A fitted model's guesses for possibly hypothetical materials

compound & space group & system & method & work function φ [eV] \\
\hline
monoclinic La4BiPTe2 (001) surface & P2/m, #10 & - & ML-r2SCAN+rVV10 & 4.08 \\
tetragonal Ni3Al2 (001) surface & P4/mmm, #123 & - & ML-r2SCAN & 4.46 \\
ZrRuTe4 & P21/m & (10-1) surface & ML-r2SCAN & 4.85 \\
Pr2C2S & C2/c & (001) surface & ML-r2SCAN+rVV10 & 3.06 \\
tetragonal TmVSn2 (001) surface & P4/nmm, #129 & - & ML-r2SCAN & 4.32 \\
Gd2AgSi2 & Immm & (121) surface & ML-r2SCAN+rVV10 & 3.66 \\
Ni3Al2C2 & I4/mmm & (107) surface & ML-r2SCAN & 4.71 \\
BaPd5Sb2 & Immm & (013) surface & ML-r2SCAN & 3.77 \\